Estimates from a network trained on simulations

ML-r²SCAN predicts that monoclinic AgBa2Ni2 (C2/c) has a 550 nm reflectance of 50.7 %. ML-r²SCAN predicts that monoclinic GeLa2Rh (P21/m) has a product of bulk resistivity and mean free path (ρ_0λ) along the optimal axis of 17.0 ×10⁻¹⁶ Ω m².